Estimated by a model fitted to DFT

compound, method, remark, work of separation [J/m²]
TiSi2(001) [Cmcm]/SrAu2O4(112) stack, estimated r2SCAN+rVV10, this method failed a lab check: work of separation, 3.41
YB6(110)/Sr3Ti2O7(001) stack, estimated r2SCAN+rVV10, this method failed a lab check: work of separation, 2.01